A fitted model's guesses (not simulated directly)

tetragonal YTa3Ge3Rh4 (P4/nmm), (112) face | ML-GGA-PBEsol | E_surf: 1.99 J m⁻²
GaAsSb (Sb content 12.5%)/CdS0.375Se0.0625Te0.5625 interface (substrate: InP(001)) | ML-HSE06 + spin-orbit coupling (remark: this method failed a lab check) | conduction band offset of CdS0.375Se0.0625Te0.5625 with respect to GaAs0.875Sb0.125: 0.10 eV
orthorhombic Y2ZnAs2Se (Pnma) | ML-r2SCAN+rVV10 | lattice contribution to the thermal conductivity at room temperature (directional average, single isotope per element, r2SCAN + BTE): 3.4 W m⁻¹ K⁻¹
triclinic NdMoO4Cl (P-1), oxygen vacancy defect | ML-r2SCAN with HSE06 band edges (remark: further charges may be stable; 4f levels left out) | transition level ε(1+/0) measured from the VBM: 3.20 eV